# Properties predicted by machine learning (not first-principles results)

compound, space group, system, method, remark, (+/0) defect level above the top of the valence band [eV]
MoHg₂O₄, No. 111, carbon on the oxygen site (C_O), ML-HSE06, further charges may be stable, 1.3
V₂Zn₂O₇, No. 15, nitrogen on the oxygen site (N_O), ML-r²SCAN with HSE06 band edges, further charges may be stable, 1.1
Zn₂MgN₂, No. 164, interstitial zinc (Znᵢ), ML-r²SCAN with HSE06 band edges, further charges may be stable, 1.4
Cd₂HgSe₃, No. 43, antisite selenium on the mercury sublattice (Se_Hg), ML-HSE06, further charges may be stable, 0.3
SrSnO3, Pnma, S on O's site, ML-r²SCAN with HSE06 band edges, further charges may be stable, 1.3
CaN₆, No. 70, carbon on the nitrogen site (C_N), ML-r²SCAN with HSE06 band edges, further charges may be stable, 1.0
CuSbSe₂, No. 62, magnesium on the copper site (Mg_Cu), ML-r²SCAN+rVV10 with HSE06 band edges, further charges may be stable, 1.2
GeSe₂, No. 43, nickel on the germanium site (Ni_Ge), ML-r²SCAN+rVV10 with HSE06 band edges, further charges may be stable, 0.4
KNaTeMoO₇, No. 2, missing tellurium atom (v_Te), ML-r²SCAN with HSE06 band edges, further charges may be stable, 1.8
Cd3ZnSe4, P-43m, Se on Cd's site, ML-r²SCAN+rVV10 with HSE06 band edges, further charges may be stable, 0.5
ZnIn2TeSe3, P1, Sn on In's site, ML-HSE06, further charges may be stable, 1.5
GaZnCuSe₃, No. 8, silicon on the gallium site (Si_Ga), ML-r²SCAN with HSE06 band edges, further charges may be stable, 1.2
Ga₄Mg₃O₉, No. 12, interstitial oxygen (Oᵢ), ML-r²SCAN with HSE06 band edges, further charges may be stable, 1.2
wurtzite-stannite SnZnAg₂S₄, -, antimony on the tin site (Sb_Sn), ML-r²SCAN with HSE06 band edges, further charges may be stable, 0.9
MgSiO₃, No. 15, fluorine on the oxygen site (F_O), ML-HSE06, further charges may be stable, 5.6
SnZnCuAgTe₄, No. 82, strontium on the silver site (Sr_Ag), ML-r²SCAN+rVV10 with HSE06 band edges, further charges may be stable, 0.4
CaY2ZrO6, R3, Pd on Zr's site, ML-r²SCAN with HSE06 band edges, further charges may be stable, 1.3
KLaRuH6, F-43m, Ru vacancy, ML-HSE06, further charges may be stable, 2.5
Sc₃B₃IrO₁₂, No. 123, molybdenum on the iridium site (Mo_Ir), ML-HSE06, further charges may be stable, 1.3
Au₂CaO₄, No. 88, iodine on the oxygen site (I_O), ML-HSE06, further charges may be stable, 2.6
CdCaO₂, No. 8, interstitial oxygen (Oᵢ), ML-r²SCAN with HSE06 band edges, further charges may be stable, 0.6
MoBaO₄, No. 88, fluorine on the oxygen site (F_O), ML-HSE06, further charges may be stable, 4.0
Sr4CaO5, I4/m, Tm on Sr's site, ML-HSE06, further charges may be stable; 4f levels left out, 5.0
Sc₂Ba₃O₆, No. 1, missing oxygen atom (v_O), ML-DD-RSH-CAM, further charges may be stable, 4.6